## Ba3LaInSb2O9 (space group I-42m, no. 121), temperature: 300
ML-r2SCAN results
directionally averaged lattice thermal conductivity κ_l at room temperature for a monoisotopic composition (Peierls–Boltzmann equation, r2SCAN): 1.4 W/m·K

## B13C2(0001) [R-3m] contact to ZnO(0001)A [P6_3mc]
ML-r²SCAN+rVV10 with HSE06 band edges results
remark: this method failed a lab check
Φ_Bn: 0.1 eV

## GaAs(110) with an YNi3 overlayer
ML-r2SCAN results
interface energy per unit area: -0.2 J m-2

## Zr2PtO6 (space group P2/c, no. 13)
ML-r²SCAN+rVV10 results
estimated bandgap: 2.0 eV

## film of Sr3P4(010) [Fdd2] on Ag2SiS3(10-1) [P2_1/c]
ML-r²SCAN+rVV10 with HSE06 band edges results
valence band offset E_v(Sr3P4) − E_v(Ag2SiS3): 1.2 eV

## β-In0.5Ga1.5O3/β-AlIn0.5Ga0.5O3 on β-In0.25Ga1.75O3(001)
an ML model of a dielectric-dependent hybrid+SOC results
remark: this method failed a lab check
conduction band offset E_c(β-AlIn0.5Ga0.5O3) − E_c(β-In0.5Ga1.5O3): 0.4 eV

## monolayer GaS on VN(100)
ML-r²SCAN+rVV10 results
unrelaxed work of adhesion: 0.5 J m-2

## 1L BiOCl contacted by Cd(10-10)
ML-r²SCAN+rVV10 results
unrelaxed work of adhesion: 0.3 J m-2

## HgAs2 (space group Pnnm), temperature: 300
ML-r2SCAN results
directionally averaged lattice thermal conductivity κ_l at room temperature for a monoisotopic composition (Peierls–Boltzmann equation, r2SCAN): 1.1 W/m·K

## Ni71Ta17Hf12 metallic glass
ML-r2SCAN results
remark: a learned potential made the glass
formation energy per atom (E_form): -0.2 eV atom⁻¹

## amorphous Si70Mg22B8 oxynitride with 50% N
ML-r²SCAN+rVV10 results
remark: a learned potential made the glass
Young's modulus: 148 GPa

## LaTa3Co4C2 (space group Pmmm, no. 47)
ML-r2SCAN results
estimated bandgap: 0.0 eV

## Ag2InAlTe4 (space group I-4), temperature: 300
ML-r²SCAN+rVV10 results
directionally averaged lattice thermal conductivity κ_l at room temperature for a monoisotopic composition (Peierls–Boltzmann equation, r2SCAN): 1.4 W/m·K

## Mo12Zn3Si (space group Pmmm, no. 47)
ML-r2SCAN results
bare plasma frequency ω_pl: 4.1 eV

## InAs/In0.1875Ga0.8125Sb on InAs(110)
ML-HSE06+SOC results
remark: this method failed a lab check
valence band offset E_v(InAs) − E_v(In0.1875Ga0.8125Sb): -0.7 eV

## Nb87La8B5 metallic glass
ML-r2SCAN results
remark: a learned potential made the glass
mass density ρ_m: 7.9 g/cm3